Estimated by a model fitted to DFT

Compound; Theory; Remark; Separation work [J/m^2]
P63/mmc Mg(10-10) on 4H SiC(0001)B; estimated r²SCAN+rVV10; this method failed a lab check: work of separation; 2.94
orthorhombic Y3Ge4(001) deposited on tetragonal Ba2Nb5O9(001); estimated r²SCAN+rVV10; -; 1.46